Formula  Symmetry  System  Functional  Remark  Result
Ge₂₀Sb₇Te₅₄S₁₉ glass  -  -  ML-r2SCAN  a learned potential made the glass  dielectric constant κ (static) 22.4
Pr2O2(O2)  C2/m  (100) surface, from the bulk band edges  ML-r2SCAN  4f levels left out  ionization potential (IP) 5.65 eV
V₃Ir/Si(111) interface, with segregated Au  -  -  ML-r²SCAN with HSE06 band edges  this method failed a lab check  n-type Schottky barrier height 0.58 eV
Ge₁₇As₃Se₈₀ glass  -  -  ML-r²SCAN with HSE06's shift  a learned potential made the glass; this method failed a lab check  estimated E_Tauc 1.70 eV
monolayer ZrNCl on W(100)  -  -  ML-r²SCAN+rVV10  -  unrelaxed interfacial cleavage energy 1.16 J/m²
Hf4TiN5  I4/m  (001) surface  ML-r2SCAN  -  E_vac − E_F 2.15 eV
As₁₆Se₈₄ glass  -  -  an ML model of a learned potential  -  ρ 4.14 g/cm3
Si13As3P6  P2/m  (010) surface  ML-RPBE  -  RPBE adsorption energy of NH₂ 0.08 eV